Machine-learning estimates, not calculations

hexagonal Ti₂AlC(0001)/monoclinic CuAl(101̄) interface by ML-estimated r²SCAN+rVV10 → W_sep 3.64 J/m²
tetragonal BiOF(001)/cubic CuCl(110) interface by ML-estimated r²SCAN+rVV10 → W_sep 0.28 J/m²
cubic Pt(100)/cubic MgAg(111) interface by ML-estimated r²SCAN+rVV10 → W_sep 3.95 J/m²
hexagonal Zr(0001)/orthorhombic FeP₂(010) interface by ML-estimated r²SCAN+rVV10 (remark: this method failed a lab check: work of separation) → W_sep 3.92 J/m²